Machine-learning estimates, not calculations

Task: estimate the ML-predicted r2SCAN+rVV10 result for YCu₅(10-10) [P6/mmm] covered by W(110) [Im-3m].
Answer: work of separation (WoS) 3.48 J/m^2

Task: estimate the ML-predicted r2SCAN+rVV10 result for Cmcm TiSi2(010) on P4/nmm LaSF(001) (remark: this method failed a lab check: work of separation).
Answer: work of separation (WoS) 1.25 J/m^2

Q: What does ML-predicted r2SCAN+rVV10 give for PrCd(110) [Pm-3m] covered by LuRh₂(110) [Fd-3m]?
A: The work of separation (WoS) is 3.41 J/m^2.

Q: What does ML-predicted r2SCAN+rVV10 give for InOF(100) [Fddd] covered by AgAlS₂(110) [I-42d]?
A: The work of separation (WoS) is 2.02 J/m^2.

Q: What does ML-predicted r2SCAN+rVV10 give for Fd-3m La2Zr2O7(110) on I-42d CuGaS2(110)?
A: The work of separation (WoS) is 0.8 J/m^2.

Task: estimate the ML-predicted r2SCAN+rVV10 result for V₆C₅(0001) [P3₁12] covered by TaN(11-20) [P-6m2].
Answer: work of separation (WoS) 4.42 J/m^2

Q: What does ML-predicted r2SCAN+rVV10 give for Rb₂Se₃(110) [Cmc2₁] covered by Nb(111) [Im-3m] (remark: this method failed a lab check: work of separation)?
A: The work of separation (WoS) is 2.87 J/m^2.

Task: estimate the ML-predicted r2SCAN+rVV10 result for PrOBr(001) [P4/nmm] covered by NaF(100) [Fm-3m].
Answer: work of separation (WoS) 0.19 J/m^2

Q: What does ML-predicted r2SCAN+rVV10 give for ZrS₃(001) [P2₁/m] covered by Ag(100) [Fm-3m] (remark: this method failed a lab check: work of separation)?
A: The work of separation (WoS) is 0.69 J/m^2.

Q: What does ML-predicted r2SCAN+rVV10 give for GaP(111)B [F-43m] covered by NbAu₂(11-20) [P6/mmm] (remark: this method failed a lab check: work of separation)?
A: The work of separation (WoS) is 2.29 J/m^2.

Task: estimate the ML-predicted r2SCAN+rVV10 result for FePt(001) [P4/mmm] covered by Zr₉S₂(001) [I4₁/amd].
Answer: work of separation (WoS) 4.67 J/m^2

Q: What does ML-predicted r2SCAN+rVV10 give for Fm-3m Rh(111) on Fm-3m K2SiF6(111) (remark: this method failed a lab check: work of separation)?
A: The work of separation (WoS) is 0.3 J/m^2.

Task: estimate the ML-predicted r2SCAN+rVV10 result for FeBO₃(10-11) [R-3c] covered by P(010) [Cmce].
Answer: work of separation (WoS) 0.37 J/m^2

Task: estimate the ML-predicted r2SCAN+rVV10 result for HfPdSn(100) [F-43m] covered by RbNdSe₂(10-14) [R-3m].
Answer: work of separation (WoS) 1.33 J/m^2

Q: What does ML-predicted r2SCAN+rVV10 give for ZrTe₂(0001) [P-3m1] covered by V₃Ge(111) [Pm-3n]?
A: The work of separation (WoS) is 2.23 J/m^2.

Task: estimate the ML-predicted r2SCAN+rVV10 result for MgCl₂(0001) [P-3m1] covered by MnPS₃(001) [C2/m].
Answer: work of separation (WoS) 0.22 J/m^2